Values estimated by a neural network for possibly hypothetical materials.

ML-DFT (r2SCAN) run on tetragonal Ti3Si [P4/mmm] finished: resistivity scaling figure of merit ρλ for the best axis = 12.3 ×10⁻¹⁶ Ω m²